Surrogate-model predictions for known or invented materials (not simulated directly):

Within ML-r²SCAN, intermetallic Hf5Zn2Ga2Cu3 [Aem2] is found to have a plasma frequency of 2.94 eV.

Within ML-r²SCAN, intermetallic Nb2Cu2Ga3 [Cmcm] is found to have a plasma frequency of 2.94 eV.

BaAg2RhIn [Imm2] was studied in ML-r²SCAN, where its plasma frequency equals 4.08 eV.

Ni2ZnIn [Fm-3m] was studied in ML-r²SCAN, where its plasma frequency equals 7.07 eV.

Within ML-r2SCAN+rVV10, the lanthanum selenide La3Se4 [C2/m] is found to have a plasma frequency of 2.27 eV.

Within ML-r²SCAN, La3Ru7 [P-6] is found to have a plasma frequency of 2.36 eV.

Ba2SiSb6 [P-62m] was studied in ML-r²SCAN, where its plasma frequency equals 3.10 eV.

Within ML-r2SCAN+rVV10, from the Fermi surface, Bi2O3F3 [R32] is found to have a mean free-carrier plasma frequency ω_pl of 2.19 eV.

the iridium zinc germanide IrZnGe [P4/nmm] was studied in ML-r²SCAN, where its plasma frequency equals 5.19 eV.

Within ML-r²SCAN, intermetallic Pd5Pt6Ga [Immm] is found to have a plasma frequency of 4.50 eV.

intermetallic Mo2Rh6Pt [C2/m] was studied in ML-r²SCAN, where its plasma frequency equals 4.14 eV.

Within ML-r²SCAN, InAu5Zn3 [P63/mcm] is found to have a plasma frequency of 6.50 eV.

NaY14Te8I18 [Pbcm] was studied in ML-r2SCAN+rVV10, where its plasma frequency equals 1.45 eV.

intermetallic Mn2FeCr [I-4m2] was studied in ML-r²SCAN, where its plasma frequency equals 3.36 eV.

intermetallic Ti12Cd3Ag3Au2 [Pm-3] was studied in ML-r²SCAN, where its plasma frequency equals 1.84 eV.

Eu4Zn [I41/amd] was studied in ML-r²SCAN, where its plasma frequency equals 1.65 eV.